Be3N2 (space group Cmc21), Be vacancy; ML-r²SCAN with HSE06 band edges (remark: further charges may be stable); (0/+) thermodynamic transition level above the valence band edge 0.6 eV
In3AlN4 (space group Cm), O on N's site; ML-HSE06 (remark: further charges may be stable); (0/+) thermodynamic transition level above the valence band edge 1.4 eV
Y3Ga4SiP8Au7 (space group I-43d), interstitial Au; ML-r²SCAN+rVV10 with HSE06 band edges (remark: further charges may be stable); (0/+) thermodynamic transition level above the valence band edge 0.9 eV
YMgAlS4 (space group Imma), Ti-for-Al substitution; ML-HSE06 (remark: further charges may be stable); (0/+) thermodynamic transition level above the valence band edge 1.1 eV
antifluorite K2Te, I-for-Te substitution; ML-HSE06 (remark: further charges may be stable); (0/+) thermodynamic transition level above the valence band edge 2.9 eV
SrCaNiN2 (space group Pnma), interstitial N; ML-r²SCAN with HSE06 band edges (remark: further charges may be stable); (0/+) thermodynamic transition level above the valence band edge 0.7 eV
ordered Zn0.25Cd0.75S (space group P-43m), interstitial Cd; ML-HSE06 (remark: further charges may be stable); (0/+) thermodynamic transition level above the valence band edge 2.3 eV
BaZrO3 (space group R-3c), F-for-O substitution; ML-r²SCAN with HSE06 band edges (remark: further charges may be stable); (0/+) thermodynamic transition level above the valence band edge 4.7 eV
LaAsSe4 (space group I41/acd), Hf on La's site; ML-r²SCAN+rVV10 with HSE06 band edges (remark: further charges may be stable); (0/+) thermodynamic transition level above the valence band edge 1.5 eV
TlVO(SO4)2 (space group P212121), Cl-for-O substitution; ML-HSE06 (remark: further charges may be stable); (0/+) thermodynamic transition level above the valence band edge 1.4 eV
CdZrN2 (space group P3m1), N vacancy; ML-r²SCAN with HSE06 band edges (remark: further charges may be stable); (0/+) thermodynamic transition level above the valence band edge 2.2 eV
TiSnO4 (space group I41md), F on O's site; ML-r²SCAN with HSE06 band edges (remark: further charges may be stable); (0/+) thermodynamic transition level above the valence band edge 3.2 eV
ordered MgSe0.2S0.8 (space group I4/mmm), Al-for-Mg substitution; ML-HSE06 (remark: further charges may be stable); (0/+) thermodynamic transition level above the valence band edge 3.3 eV
Hg2Ge2AsP3 (space group C2), La-for-Hg substitution; ML-HSE06 (remark: further charges may be stable); (0/+) thermodynamic transition level above the valence band edge 0.5 eV
InB2P3 (space group Cc), interstitial B; ML-r²SCAN+rVV10 with HSE06 band edges (remark: further charges may be stable); (0/+) thermodynamic transition level above the valence band edge 0.9 eV
FeAsO4 (space group C2/m), As on Fe's site; ML-HSE06 (remark: further charges may be stable); (0/+) thermodynamic transition level above the valence band edge 2.2 eV